# Output of a DFT surrogate for real and hypothetical materials

Q: What does ML-r2SCAN meta-GGA give for the (11-20) surface of HgMo6Se8 (R-3)?
A: The vacuum work function is 5.31 eV.

Q: What does ML-r2SCAN+rVV10 give for AsTeI (C2/m) (at T = 300 K)?
A: The lattice thermal conductivity κ_pure of isotopically pure material is 1.37 W/m·K.